Estimates for ideal, clean interfaces

P42/mnm MoO2(100) on C2/m TaSb2(10-1) by ML-predicted r²SCAN+rVV10 → interface separation energy 0.56 J/m^2
hexagonal Ti(10-11) covered by tetragonal WSi2(001) by ML-predicted r²SCAN+rVV10 → interface separation energy 4.52 J/m^2
TiSi2(021) [Cmcm] covered by cubic YH2(110) by ML-predicted r²SCAN+rVV10 → interface separation energy 2 J/m^2
hexagonal Cr2AlC(10-10) covered by bcc V(100) by ML-predicted r²SCAN+rVV10 → interface separation energy 3.66 J/m^2
I-4 Ni3P(100) on C2/m TiO(201) by ML-predicted r²SCAN+rVV10 → interface separation energy 3.49 J/m^2
orthorhombic ScAlO3(001) covered by face-centered cubic Ag(110) by ML-predicted r²SCAN+rVV10 (remark: this method failed a lab check: work of separation) → interface separation energy 0.99 J/m^2
hexagonal PtSb(10-10) covered by tetragonal Pd4Se(100) by ML-predicted r²SCAN+rVV10 → interface separation energy 2.7 J/m^2
orthorhombic BaMgF4(010) covered by layered LiNbO2(0001) by ML-predicted r²SCAN+rVV10 → interface separation energy 0.71 J/m^2
CaCu5-type ThIr5(10-10) covered by bcc K(110) by ML-predicted r²SCAN+rVV10 → interface separation energy 1.67 J/m^2
orthorhombic Y3TaO7(100) covered by A15 Nb3Te(110) by ML-predicted r²SCAN+rVV10 (remark: this method failed a lab check: work of separation) → interface separation energy 2.37 J/m^2
AlN(11−20) (wurtzite type)–Al3Sc(111) interface by ML-predicted r²SCAN+rVV10 (remark: this method failed its lab check) → work of interfacial separation per unit area 2.06 J/m^2
monoclinic Cu2GeS3(010) covered by pyrite-type RuTe2(110) by ML-predicted r²SCAN+rVV10 → interface separation energy 0.93 J/m^2
orthorhombic ZrGeTe4(010) covered by hexagonal Ta2GaC(0001) by ML-predicted r²SCAN+rVV10 (remark: this method failed a lab check: work of separation) → interface separation energy 2.07 J/m^2
α-BiNbO4(010) covered by orthorhombic Ca2SiO4(010) by ML-predicted r²SCAN+rVV10 → interface separation energy 1.39 J/m^2
fcc Rh(110) covered by monoclinic Ni3Sn4(100) by ML-predicted r²SCAN+rVV10 → interface separation energy 3.98 J/m^2
α-Ta(111) covered by cubic TaIr3(111) by ML-predicted r²SCAN+rVV10 → interface separation energy 4.88 J/m^2